Surrogate-model predictions

When Fd-3m LuIr2(111) on P212121 Ag2GeO3(010) is calculated with estimated r2SCAN+rVV10 (remark: this method failed a lab check: work of separation), the work of separation is 3.75 J/m².
When the Nb3Se4(10-10)/Sb2TeSe2(0001) interface is calculated with estimated r2SCAN+rVV10 (remark: this method failed a lab check: work of separation), the work of separation is 0.74 J/m².
When the V2O5(001)/NbO2(100) interface is calculated with estimated r2SCAN+rVV10, the work of separation is 1.14 J/m².
We ran estimated r2SCAN+rVV10 on the CsAuCl3(112)/Cs2TeCl6(110) interface and found that its work of separation is 0.18 J/m².
We ran estimated r2SCAN+rVV10 on the LaSF(101)/Ba2ZnO3(001) interface and found that its work of separation is 0.98 J/m².
When the LaB6(111)/LaPd3(111) interface is calculated with estimated r2SCAN+rVV10, the work of separation is 2.81 J/m².
When the Nb5N6(10-10)/TiGa3(001) interface is calculated with estimated r2SCAN+rVV10, the work of separation is 3.39 J/m².
When the KYS2(0001)/GaAs(111)B interface is calculated with estimated r2SCAN+rVV10, the work of separation is 0.65 J/m².